Surrogate-model predictions

formula, space group, case, theory, remark, result
3C-SiC, F-43m, Ag on Si's site next to Be on Si's site, estimated HSE06, shallow levels aren't counted, (-3/-2) defect level above the top of the valence band 1.89 eV
rutile SnO2, P42/mnm, Ag_Sn–Ca_Sn complex, ML-HSE06, -, "association energy ((Ag_Sn-Ca_Sn)^-3 formed from Ag_Sn^-1 + Ca_Sn^-2, isolated defects minus complex) -0.12 eV"
ZnGaInO4, P2/m, "Ca_Ga–N_O complex, an ordered alloy", estimated HSE06, -, "association energy (neutral pair from neutral constituents, isolated defects minus complex) 0.6 eV"
hexagonal GaN, -, Be_Ga–Sr_Ga complex, surrogate HSE06, -, "association energy ((Be_Ga-Sr_Ga)^+1 formed from Be_Ga^0 + Sr_Ga^+1, isolated defects minus complex) 1.4 eV"
α-quartz SiO2, P3221, Fe_Si–Ga_Si complex, estimated HSE06, -, "association energy ((Fe_Si-Ga_Si)^-1 formed from Fe_Si^0 + Ga_Si^-1, isolated defects minus complex) 0.32 eV"
Ga2O3, C2/m, "nitrogen diffusing interstitially, β-phase, triply negative", ML-HSE06, -, migration barrier 1.42 eV
wurtzite BeO, P63mc, C on O's site next to a vacancy of O, estimated HSE06, shallow levels aren't counted, (+2/+3) defect level above the top of the valence band 1.49 eV
ordered Hf0.5Zr0.5O2, Pc, "Be_Hf–S_O complex, an ordered alloy", estimated HSE06, -, "association energy ((Be_Hf-S_O)^0 formed from Be_Hf^-2 + S_O^+2, isolated defects minus complex) 2.71 eV"